Compound & Space group & Theory & Poisson ratio \\
\hline
MgPd4Al8 & I4/mmm & ML-r2SCAN & 0.291 \\
Ta7Ir6Be8 & P6/m & ML-r2SCAN & 0.295 \\
TiAlAs & Pnma & ML-r2SCAN & 0.270 \\
Hf2Co2Al & Immm & ML-r2SCAN & 0.332 \\
NiCu2Zn6 & P-3m1 & ML-r2SCAN & 0.359 \\
CaPt6Ga4 & P-6m2 & ML-r2SCAN & 0.366 \\
Sc5In2Si & I4/mcm & ML-r2SCAN & 0.264 \\
Y2Hf2GaRuO9 & R-3 & ML-r2SCAN & 0.321 \\
MgPdF6 & R-3 & ML-r2SCAN & 0.158 \\
InZr3N5 & Pbam & ML-r2SCAN & 0.294 \\
ZnOsTeO6 & P42nm & ML-r2SCAN & 0.302 \\
MgCo2Sn & I4mm & ML-r2SCAN & 0.228 \\
CrTa4Te4 & Pbam & ML-r2SCAN+rVV10 & 0.258 \\
Sr2CaTe12Au6O48 & C2/c & ML-r2SCAN & 0.255 \\
Y4Ag3Au & Pmm2 & ML-r2SCAN & 0.390 \\
ordered InSi0.5SnGe0.5Au3 & P4/nmm & ML-r2SCAN & 0.417 \\
PIr4S8 & C2/m & ML-r2SCAN & 0.253 \\
Au10H10Cl8N2Sn & P-1 & ML-r2SCAN+rVV10 & 0.374 \\
Ba6IrRhLa2 & R3 & ML-r2SCAN & 0.294 \\
Ir2Pd & I4/mcm & ML-r2SCAN & 0.299 \\
Tb5TlZnCr3 & Pmn21 & ML-r2SCAN & 0.264 \\
CoPd6Ag & P4/mmm & ML-r2SCAN & 0.360 \\
TiPd5Al & P4/mmm & ML-r2SCAN & 0.314 \\
FePdCu2 & R3m & ML-r2SCAN & 0.352 \\
In2CuAu4 & I4/mmm & ML-r2SCAN & 0.403 \\
IrCaAu2Sn2 & P-3m1 & ML-r2SCAN & 0.359 \\
Sr2Rh2Zr & C2/c & ML-r2SCAN & 0.327 \\
RhNiGe2 & Pmn21 & ML-r2SCAN & 0.294 \\
Ca3YPt4 & P4/mmm & ML-r2SCAN & 0.321 \\
BaTa5Ni3 & Pbcm & ML-r2SCAN & 0.330 \\
ScTiVF6 & C2/c & ML-r2SCAN+U & 0.345 \\
ordered Sr2Hf0.5Ti0.5O4 & C2/m & ML-r2SCAN & 0.252 \\